Rough figures, taken from calculations and perturbed at random.

The entry for a pair made of an Al dopant on a Si site and a Si antisite on the N site in beta-silicon nitride records the approximate HSE06 metastable transition level ε(+2/+3) measured down from the CBM as about 5.46 eV.
Next is Ti on Al's site next to Zn on Al's site in α-Al2O3 (R-3c), where approximate r2SCAN puts the pairing energy (positive = bound) for Ti<sub>Al</sub><sup>-1</sup> + Zn<sub>Al</sub><sup>-1</sup> → (Ti<sub>Al</sub>-Zn<sub>Al</sub>)<sup>-2</sup> at -0.44 eV.
[approximate HSE06] The metastable transition level ε(-2/-1) measured down from the CBM for N on O's site next to Zr on Sc's site in cubic Sc2O3 (Ia-3) is 0.5 eV.
The predicted E<sub>v</sub>(ZnPS<sub>3</sub>) - E<sub>v</sub>(GeBi<sub>2</sub>Te<sub>4</sub>) for a GeBi<sub>2</sub>Te<sub>4</sub>/ZnPS<sub>3</sub> heterobilayer (remark: this method failed a lab check: barrier for holes), using approximate r2SCAN+rVV10 with HSE06 band edges, is about -1.79 eV.
The value we adopt for the approximate r2SCAN E<sub>m</sub> (3D) of Te migration by the vacancy mechanism in SiC (F-43m, 3C, on Si's site, paired with a vacancy of Si, charge +1, unpaired electrons: 1) is about 5.48 eV.
In approximate r2SCAN with HSE06 band edges, the Schottky barrier height for holes associated with ZrMo<sub>2</sub>/aluminum phosphide (001) (remark: this method failed its lab check) is about 1.2 eV.
Turning to Zn0.75Cd0.25Se0.25Te0.75/Zn0.25Cd0.75S0.4375Te0.5625 on GaSb(001), the approximate HSE06 with spin–orbit coupling E<sub>v</sub>(Zn<sub>0.75</sub>Cd<sub>0.25</sub>Se<sub>0.25</sub>Te<sub>0.75</sub>) - E<sub>v</sub>(Zn<sub>0.25</sub>Cd<sub>0.75</sub>S<sub>0.4375</sub>Te<sub>0.5625</sub>) amounts to about 0.2 eV.
